Estimates from a network trained on simulations for possibly hypothetical materials (not first-principles results)

Q: What does ML-DFT (r2SCAN) give for Ba6HfPtSe5S5 (space group P-1) (temperature: 300)?
A: The mean lattice thermal conductivity with one isotope of each element at 300 K by the Boltzmann equation in r2SCAN is 1.03 W/(m K).

Q: What does ML-r²SCAN+rVV10 give for InGa3P4 (space group P-43m)?
A: The mean lattice thermal conductivity with one isotope of each element at 300 K by the Boltzmann equation in r2SCAN is 62 W/(m K).

Task: estimate the ML-r²SCAN+rVV10 result for CdZnSi2P4 (space group P-1).
Answer: mean lattice thermal conductivity with one isotope of each element at 300 K by the Boltzmann equation in r2SCAN 13.2 W/(m K)

Task: estimate the ML-r²SCAN+rVV10 result for Ca3GdSb3 (space group Cc) (at T = 300 K).
Answer: isotopically pure lattice thermal conductivity 1.49 W/(m K)

Q: What does ML-DFT (r2SCAN) give for MgHgS2 (space group Cm) (at T = 300 K)?
A: The isotopically pure lattice thermal conductivity is 1.57 W/(m K).

Q: What does ML-DFT (r2SCAN) give for Ag2CdGeSe4 (space group Pna2_1)?
A: The mean lattice thermal conductivity with one isotope of each element at 300 K by the Boltzmann equation in r2SCAN is 0.40 W/(m K).

Task: estimate the ML-r²SCAN+rVV10 result for MgAl2Te2S2 (space group P63mc) (temperature: 300).
Answer: mean lattice thermal conductivity with one isotope of each element at 300 K by the Boltzmann equation in r2SCAN 9.8 W/(m K)

Task: estimate the ML-DFT (r2SCAN) result for Ba2MnAs2 (space group Ibam) (at T = 300 K).
Answer: isotopically pure lattice thermal conductivity 1.87 W/(m K)

Q: What does ML-r²SCAN+D4 give for Po2Ge3Se3S2 (space group Pnma)?
A: The mean lattice thermal conductivity with one isotope of each element at 300 K by the Boltzmann equation in r2SCAN is 1.42 W/(m K).

Q: What does ML-DFT (r2SCAN) give for CuP4I (space group P21) (at 300 K)?
A: The isotopically pure lattice thermal conductivity is 2.72 W/(m K).

Q: What does ML-DFT (r2SCAN) give for Na2SrGeS4 (space group R3c) (temperature: 300)?
A: The mean lattice thermal conductivity with one isotope of each element at 300 K by the Boltzmann equation in r2SCAN is 0.70 W/(m K).

Task: estimate the ML-r²SCAN+rVV10 result for Tl3MgCl5 (space group I4/mcm) (temperature: 300).
Answer: mean lattice thermal conductivity with one isotope of each element at 300 K by the Boltzmann equation in r2SCAN 0.38 W/(m K)

Q: What does ML-DFT (r2SCAN) give for Sr3Sn2O7 (space group I4/mmm) (at T = 300 K)?
A: The isotopically pure lattice thermal conductivity is 3.20 W/(m K).

Q: What does ML-r²SCAN+rVV10 give for AgZn2BiTe4 (space group I-42m)?
A: The mean lattice thermal conductivity with one isotope of each element at 300 K by the Boltzmann equation in r2SCAN is 1.33 W/(m K).

Task: estimate the ML-DFT (r2SCAN) result for HoSbO4 (space group P2_1/c) (at T = 300 K).
Answer: isotopically pure lattice thermal conductivity 5.6 W/(m K)

Q: What does ML-DFT (r2SCAN) give for PtSnO4 (space group I4_1md)?
A: The mean lattice thermal conductivity with one isotope of each element at 300 K by the Boltzmann equation in r2SCAN is 23.6 W/(m K).